Learned estimates of DFT results for known or invented materials (not simulated directly)

Task: estimate the ML-r²SCAN result for Na3In3(ScO3)4 (P63mc) (remark: without LO-TO splitting).
Answer: highest Γ-point phonon frequency 690 cm-1

Task: estimate the ML-r²SCAN result for PtBa$_{2}$Si$_{3}$ (Fmmm) (remark: without LO-TO splitting).
Answer: highest Γ-point phonon frequency 375 cm-1

Q: What does ML-r²SCAN give for W$_{5}$Fe$_{2}$Ga$_{3}$Gd$_{2}$La$_{3}$O$_{30}$ (P3m1) (remark: without LO-TO splitting)?
A: The highest Γ-point phonon frequency is 903 cm-1.

Task: estimate the ML-r²SCAN result for Ni$_{20}$Zr$_{3}$Ge$_{6}$ (P2/m) (remark: without LO-TO splitting).
Answer: highest Γ-point phonon frequency 328 cm-1

Task: estimate the ML-r²SCAN+rVV10 result for Zn$_{4}$N$_{8}$OF$_{9}$ (Cm) (remark: without LO-TO splitting).
Answer: highest Γ-point phonon frequency 2590 cm-1

Q: What does ML-r²SCANh give for Sn(CN2)F2 (P4/mmm) (remark: without LO-TO splitting)?
A: The highest Γ-point phonon frequency is 2144 cm-1.

Q: What does ML-r²SCANh give for C$_{9}$H$_{16}$O$_{4}$ (C2/c) (remark: without LO-TO splitting)?
A: The highest Γ-point phonon frequency is 3092 cm-1.

Q: What does ML-r²SCAN+U give for NaCa2Mn2V3O12 (Cmc21) (remark: without LO-TO splitting)?
A: The highest Γ-point phonon frequency is 906 cm-1.